Surrogate-model predictions

crystal	system	method	binding energy (positive if they attract) (Fermi level at the host's own trapped hole's level) [eV]
m-HfO2	nearest-neighbor pair of a Mg atom occupying a Hf site and B in place of one Hf atom	estimated HSE06	0.77